| Compound | Theory | Remark | Electron barrier height [eV] |
|---|---|---|---|
| ZrZn/ZnO(0001) stack | ML-r2SCAN with HSE06 band edges | this method failed a lab check | -0.69 |
| SrVO3/AlGaN2(000-1) stack | ML-r2SCAN with HSE06 band edges | this method failed a lab check | 3.41 |
| SrSi/InP(001) stack | ML-r2SCAN with HSE06 band edges | this method failed a lab check | 0.07 |
| Ni2B/ZnO(0001) stack | ML-r2SCAN with HSE06 band edges | this method failed a lab check | -0.45 |
| Ru2Si/ZnO(0001) stack | ML-r2SCAN with HSE06 band edges | this method failed a lab check | -0.52 |
| TaPd2/Si(001) stack | ML-r2SCAN with HSE06 band edges | this method failed a lab check | 0.57 |
| TiCu2Al/β-Ga2O3(-201) stack | ML-r2SCAN with HSE06 band edges | this method failed a lab check | -0.22 |
| HfRu on Si(001), with segregated Ir | ML-r2SCAN with HSE06 band edges | this method failed a lab check | 0.47 |
| PtSi/ZnO(10-10) stack | ML-r2SCAN with HSE06 band edges | this method failed a lab check | -0.09 |
| AuCu3/AlGaN2(0001) stack | ML-r2SCAN with HSE06 band edges | this method failed a lab check | 1.76 |
| Nb6C5/AlGaSb2(001) stack | ML-r2SCAN with HSE06 band edges | this method failed a lab check | 0.44 |
| Ta2Si on GaN(0001) | ML-r2SCAN with HSE06 band edges | this method failed a lab check | 0.42 |
| CuTe/SiGe(110) stack | ML-r2SCAN with HSE06 band edges | this method failed a lab check | 0.65 |
| Ti2In5/SiGe(110) stack | ML-r2SCAN with HSE06 band edges | this method failed a lab check | 0.66 |
| Ta2AlC/ZnO(10-10) stack | ML-r2SCAN with HSE06 band edges | this method failed a lab check | -0.20 |
| TiRe/CdS(0001) stack | ML-r2SCAN with HSE06 band edges | this method failed a lab check | -0.26 |
| ScNi2/AlGaSb2(001) stack | ML-r2SCAN with HSE06 band edges | this method failed a lab check | 0.32 |
| Ta5Si3/β-Ga2O3(010) stack | ML-r2SCAN with HSE06 band edges | this method failed a lab check | 0.46 |
| TaRu/InAlP2(110) stack | ML-r2SCAN with HSE06 band edges | this method failed a lab check | 1.01 |
| YB2/InAlP2(001) stack | ML-r2SCAN with HSE06 band edges | this method failed a lab check | 0.91 |
| ScSn2/4H-SiC(000-1) stack | ML-r2SCAN with HSE06 band edges | this method failed a lab check | 1.46 |
| Ni3Ge on Ge(001) | ML-r2SCAN with HSE06 band edges | this method failed a lab check | 0.62 |
| Re3B/Si(110) stack | ML-r2SCAN with HSE06 band edges | this method failed a lab check | 0.50 |
| Hf2Ni/α-Ga2O3(0001) stack | ML-r2SCAN with HSE06 band edges | this method failed a lab check | -0.10 |
| CoAl/ZnO(000-1) stack | ML-r2SCAN with HSE06 band edges | this method failed a lab check | -0.08 |
| Re/Si(110) stack | ML-r2SCAN with HSE06 band edges | this method failed a lab check | 0.46 |
| TiOs/SiGe(110) stack | ML-r2SCAN with HSE06 band edges | this method failed a lab check | 0.54 |
| Ir/4H-SiC(000-1) stack | ML-r2SCAN with HSE06 band edges | this method failed a lab check | 1.08 |
| CaMg2/AlGaN2(10-10) stack | ML-r2SCAN with HSE06 band edges | this method failed a lab check | 1.95 |
| SrVO3/6H-SiC(000-1) stack | ML-r2SCAN with HSE06 band edges | this method failed a lab check | 2.33 |
| YCu2 on AlGaAs2(110) | ML-r2SCAN with HSE06 band edges | this method failed a lab check | 0.72 |
| TaPd3 on Si(001), with segregated Bi | ML-r2SCAN with HSE06 band edges | this method failed a lab check | 0.50 |